# Predictions of a model fitted to DFT for possibly hypothetical materials

triclinic TiAs2PO7F3 (space group P1) | ML-r²SCAN+rVV10 (remark: without LO-TO splitting) | highest Γ-point phonon frequency: 1115 cm^-1
orthorhombic Ti3Al2In4O15 (space group Pnma) | ML-r2SCAN meta-GGA (remark: without LO-TO splitting) | highest Γ-point phonon frequency: 881 cm^-1